Estimates for ideal, clean interfaces

compound & method & remark & work of separation [J/m²] \\
\hline
YPt$_2$(100) deposited on RuSe$_2$(100) & ML-predicted r²SCAN+rVV10 & this method failed a lab check: work of separation & 2.02 \\
Sr(001)–V-terminated A15-structured V$_3$Si(001) interface & ML-predicted r²SCAN+rVV10 & this method has passed no lab check, and failed one on pairs that react & 1.77 \\